Estimates for ideal, clean interfaces

P3112 V6C5(0001)/F-43m ZnTe(100) interface / surrogate r²SCAN+rVV10 (remark: this method failed a lab check: work of separation) / work of separation 1.19 J/m²
P4/mmm CoPt(100) on I-43d Th3Sb4(110) / surrogate r²SCAN+rVV10 (remark: this method failed a lab check: work of separation) / work of separation 3.2 J/m²
P63/mmc Sr(0001)/P6422 TaSi2(0001) interface / surrogate r²SCAN+rVV10 / work of separation 2.02 J/m²
Fm-3m TaN(100) on R-3m B(01-12) / surrogate r²SCAN+rVV10 (remark: this method failed a lab check: work of separation) / work of separation 3.11 J/m²
P4132 Mo3Al2C(100)/Pm-3m TiRe(100) interface / surrogate r²SCAN+rVV10 / work of separation 6.83 J/m²
Al(111) in contact with Ni2Si(100) / surrogate r²SCAN+rVV10 (remark: this method has passed no lab check, and failed one on pairs that react) / work of separation 3.12 J/m²
Fm-3m Ba2MgWO6(100)/Fd-3m CoCr2O4(100) interface / surrogate r²SCAN+rVV10 / work of separation 2.09 J/m²
Fm-3m Yb(110)/R-3m KLaO2(10-14) interface / surrogate r²SCAN+rVV10 (remark: this method failed a lab check: work of separation) / work of separation 0.89 J/m²
Fm-3m HoAs(100) on I-42d CuInS2(110) / surrogate r²SCAN+rVV10 (remark: this method failed a lab check: work of separation) / work of separation 0.87 J/m²
Fd-3m Fe3O4(100)/Cmcm NiB(110) interface / surrogate r²SCAN+rVV10 / work of separation 2.14 J/m²
P-3m1 SnS2(0001)/I4/mmm Rb2CaH4(001) interface / surrogate r²SCAN+rVV10 / work of separation 0.22 J/m²
Fd-3m HfMo2(100)/Pm-3m LaMg(100) interface / surrogate r²SCAN+rVV10 / work of separation 2.78 J/m²
P63/mmc Ho(10-11)/Fm-3m Pt(110) interface / surrogate r²SCAN+rVV10 / work of separation 5.45 J/m²
P6/mmm LaZn5(0001)/Pbcm PbO(100) interface / surrogate r²SCAN+rVV10 (remark: this method failed a lab check: work of separation) / work of separation 0.57 J/m²
P63/mmc Zr(10-10)/P63mc CdS(10-10) interface / surrogate r²SCAN+rVV10 (remark: this method failed a lab check: work of separation) / work of separation 2.54 J/m²
Pm-3m LaSn3(111)/P63/mmc Ta2AlC(0001) interface / surrogate r²SCAN+rVV10 / work of separation 3.22 J/m²
Pm-3m Pd3Sn(100)/R-3c LaCuO3(01-12) interface / surrogate r²SCAN+rVV10 / work of separation 2.77 J/m²
P63/mmc Ti(10-11)/R-3m Sr3P2O8(01-12) interface / surrogate r²SCAN+rVV10 (remark: this method failed a lab check: work of separation) / work of separation 1.53 J/m²
Fd-3m LuRh2(111)/Fm-3m Pt(111) interface / surrogate r²SCAN+rVV10 / work of separation 4.61 J/m²
I4/mcm Nb5Si3(101) on I4/m Nb5Te4(100) / surrogate r²SCAN+rVV10 / work of separation 1.72 J/m²
I4/mmm Gd2BiO2(103) on P6/mmm TiB2(0001) / surrogate r²SCAN+rVV10 / work of separation 3.07 J/m²
Cmcm Zr3AlN(001) on P63/mmc Be(0001) / surrogate r²SCAN+rVV10 / work of separation 3.1 J/m²
Fm-3m Fe3Si(111)/P4/mmm K2PtCl4(100) interface / surrogate r²SCAN+rVV10 (remark: this method failed a lab check: work of separation) / work of separation 0.76 J/m²
Pnma TiSi(210)/I4/mmm In(001) interface / surrogate r²SCAN+rVV10 / work of separation 1.49 J/m²
P-3m1 ZrS2(0001)/P42/nmc HfO2(101) interface / surrogate r²SCAN+rVV10 / work of separation 0.48 J/m²
Zn(0001) on Sb2O3(100) (valentinite structure) / surrogate r²SCAN+rVV10 (remark: this method failed a lab check: a work of adhesion's change between two substrates) / work of separation 0.19 J/m²
Pm-3m SmRh(100) on Fm-3m Ca(100) / surrogate r²SCAN+rVV10 / work of separation 2.47 J/m²
Fd-3m HfMo2(110)/P-6m2 TaN(11-20) interface / surrogate r²SCAN+rVV10 / work of separation 4.64 J/m²
Pnma Pt3Ge2(101)/Immm Nb3B4(001) interface / surrogate r²SCAN+rVV10 / work of separation 4.05 J/m²
Fm-3m HoS(100)/Pm-3m TmMg(100) interface / surrogate r²SCAN+rVV10 / work of separation 1.94 J/m²
Pm-3m ZrIr3(111)/P6/mmm ThNi2(0001) interface / surrogate r²SCAN+rVV10 / work of separation 4.38 J/m²
Fd-3m C(110)/P63mc CuI(11-20) interface / surrogate r²SCAN+rVV10 / work of separation 1.24 J/m²